Values estimated by a neural network.

ML-RPBE gives the (10-2) surface of Te5B (space group P21/c) a work function of 4.5 eV. ML-DFT (r2SCAN) gives a (100)-oriented RhInSb surface (space group F-43m, no. 216) a work function of 4.4 eV. ML-RPBE gives a (210)-oriented Ce4In11Ni4B3 surface (space group Pnma, no. 62) a work function of 3.6 eV. ML-DFT-LDA predicts that a (061)-oriented Hf2LiGe4 surface (space group Cmcm, no. 63) has a work function of 4.4 eV. ML-DFT (r2SCAN) gives the (110) surface of ScCoGe2 (space group Pbam) a work function of 4.1 eV. ML-DFT (r2SCAN) gives the (-111) surface of Ta6O (space group P-1) a work function of 4.4 eV. ML-DFT (r2SCAN) gives the (0001) surface of Ta5Ge (space group P-3c1) a work function of 4.4 eV. ML-DFT (r2SCAN) gives a (101)-oriented Nb5Si4 surface (space group Pnma, no. 62) a work function of 4.3 eV. ML-DFT (r2SCAN) predicts that a (20-21)-oriented LaNi4Cu surface (space group P-6m2, no. 187) has a work function of 3.7 eV. ML-r²SCAN+rVV10 gives a (001)-oriented BaLa2GeO2 surface (space group Pmma, no. 51) a work function of 1.7 eV. ML-r²SCAN+rVV10 predicts that a (21-31)-oriented Eu3K surface (space group P63/mmc, no. 194) has a work function of 2.6 eV. ML-DFT (r2SCAN) gives a (0001)-oriented Sn2Rh3Sb surface (space group P-3m1, no. 164) a work function of 4.6 eV.